Task: estimate the ML-r²SCAN result for the (121) surface of Ti$_3$SnO$_8$ (Pca2$_1$).
Answer: surface formation energy 1.2 J m-2

Q: What does ML-r2SCAN+U give for CaMgMnF$_9$ (P$\bar{1}$) (remark: without LO-TO splitting)?
A: The highest optical phonon frequency at Γ is 648 cm⁻¹.

Task: estimate the ML-DD-RSH-CAM with spin-orbit coupling result for Mg$_3$AsN (Pnma).
Answer: estimated E$_{gap}$ 2.2 eV

Task: estimate the ML-r2SCAN+U result for Hg$_2$Sc$_2$(CuO$_4$)$_3$F$_2$ (P4).
Answer: average electron effective mass 3 m0

Task: estimate the ML-r2SCAN with HSE06 band edges result for H in an interstitial position ($\mathrm{H_{i}}$) in CaFe2O4-type strontium indium oxide (remark: further charges may be stable).
Answer: (+/0) level relative to the valence band maximum 3.4 eV

Q: What does ML-HSE06 + spin-orbit coupling give for the interface of GeSn (Sn fraction 0.125) with SiSn (Sn fraction 0.03125), (001) orientation, at the in-plane lattice constant of Ge (remark: this method failed a lab check)?
A: The CBO (Si$_{0.96875}$Sn$_{0.03125}$ relative to Ge$_{0.875}$Sn$_{0.125}$) is -0.6 eV.

Q: What does ML-r²SCAN give for VHf$_{28}$ (I$\bar{4}$3m)?
A: The E$_f$ is 0.1 eV atom⁻¹.

Q: What does ML-r²SCAN give for I dissolved in Ta at 800 K?
A: The grain-boundary segregation free energy ΔG$_{seg}$ is -1.2 eV.

Q: What does ML-r2SCAN with HSE06 band edges give for interstitial O ($\mathrm{O_{i}}$) in Zn$_3$In$_2$TePb$_5$O$_{14}$ (P1) (remark: further charges may be stable)?
A: The (+/0) level relative to the valence band maximum is 0.7 eV.

Q: What does ML-r²SCAN give for Pd$_3$PtCu$_2$ (P2$_1$/m)?
A: The estimated E$_{gap}$ is 0.0 eV.

Task: estimate the ML-r2SCAN+rVV10 result for LaN(100) (Fm$\bar{3}$m) on top of Li$_2$AgSb(110) (F$\bar{4}$3m) (remark: this method failed a lab check).
Answer: W$_{sep}$ 0.9 J m-2

Task: estimate the ML-r2SCAN+U, with PBEsol+U's ε∞ result for PrRuS$_4$ (P6$_3$mc).
Answer: static dielectric constant κ 26

Task: estimate the ML-r²SCAN result for PbGe2S6 (P42/mnm).
Answer: bulk modulus 40 GPa

Task: estimate the ML-r²SCAN result for MgMnGa2S5 (P321).
Answer: average electron effective mass 0.3 m0

Q: What does ML-r²SCAN give for Ta$_7$B$_2$C$_6$ (P6$_3$/mmc)?
A: The Drude plasma frequency is 3.5 eV.

Task: estimate the ML-r²SCAN result for Hf7As2Sb2 (Imm2).
Answer: estimated E$_{gap}$ 0.0 eV

Task: estimate the ML-r²SCAN result for Mn$_5$SiS$_4$ (I4/m).
Answer: Drude plasma frequency 2.0 eV

Q: What does ML-r2SCAN+rVV10 give for TaVS4 (P2/m)?
A: The Drude plasma frequency is 1.7 eV.

Q: What does ML-r2SCAN+rVV10 give for the (001) surface of AgGa2Te4 (P-42m)?
A: The surface formation energy is 0.3 J m-2.

Q: What does ML-r2SCAN+rVV10 with HSE06 band edges give for Bi(0001)/LaScO$_3$(010)?
A: The n-type SBH is 2.9 eV.

Q: What does ML-r²SCAN give for the VIr/O-terminated diamond(111) contact?
A: The interfacial energy σ is -3.9 J m-2.

Task: estimate the ML-r²SCAN result for Ti$_{10}$AlSb$_5$ (I422).
Answer: Drude plasma frequency 2.0 eV

Q: What does ML-PBEsol give for Ho$_2$Mg$_2$Cu$_6$Zn$_9$ (R$\bar{3}$m)?
A: The resistivity ρ at 300 K is 19 μΩ-cm.

Task: estimate the ML-r2SCAN with HSE06 band edges result for Nb2Se on Si(111) (remark: this method failed a lab check).
Answer: n-type SBH 0.4 eV

Task: estimate the ML-r2SCAN with HSE06 band edges result for Cl incorporated on the O sublattice ($\mathrm{Cl_{O}}$) in titanium orthosilicate (F$\bar{4}$3m) (at the defect's most favorable μ limit) (remark: further charges may be stable).
Answer: formation energy ΔE$_f$ with the Fermi level at the center of the bandgap 1.2 eV

Q: What does ML-r2SCAN with HSE06 band edges give for the TiS/Si(111) contact (remark: this method failed a lab check)?
A: The n-type SBH is 0.3 eV.

Q: What does ML-HSE06 with spin-orbit coupling where it matters, averaged at 300 K give for BeGa$_2$P$_2$S (Pmn2$_1$) (carriers: holes)?
A: The HSE06 mean hole effective mass m$_h$* is 0.4 m0.

Task: estimate the ML-r²SCAN result for La$_3$Ni$_3$SnAs$_6$P$_3$ (P31m).
Answer: shear modulus G 46 GPa

Q: What does ML-r2SCAN+rVV10 with HSE06 band edges give for P-4m2 Ga2AsP(100) [zincblende (110)] on P213 ZrOS(110)?
A: The VBO (Ga$_2$AsP relative to ZrOS) is 1.9 eV.

Task: estimate the ML-r2SCAN+rVV10 with HSE06 band edges result for cubic Tl2PtCl6(110) on a cuprite Cu2O(110) substrate.
Answer: VBO (Tl$_2$PtCl$_6$ relative to Cu$_2$O) -1.4 eV

Task: estimate the ML-r2SCAN+rVV10 result for Ba$_2$YInSe$_5$ (Cmc2$_1$).
Answer: effective mass of holes 1.1 m0

Q: What does ML-r²SCAN give for Be2C (Fm-3m) (remark: without LO-TO splitting)?
A: The highest optical phonon frequency at Γ is 721 cm⁻¹.